Estimates for ideal, clean interfaces

estimated r²SCAN+rVV10 gives hexagonal LaCu2(10-11) grown on hexagonal BeO(10-10) (remark: this method failed a lab check: work of separation) a work of separation W_sep of 0.94 J/m².
estimated r²SCAN+rVV10 predicts that orthorhombic ZrTe5(010) grown on body-centered cubic Nb(111) has a work of separation W_sep of 2.16 J/m².
estimated r²SCAN+rVV10 predicts that orthorhombic CuTe(001) grown on hexagonal LaSeF(10-10) (remark: this method failed a lab check: work of separation) has a work of separation W_sep of 0.26 J/m².
estimated r²SCAN+rVV10 gives orthorhombic TiGe2(111) grown on monoclinic Cu2SiS3(010) (remark: this method failed a lab check: work of separation) a work of separation W_sep of 1.05 J/m².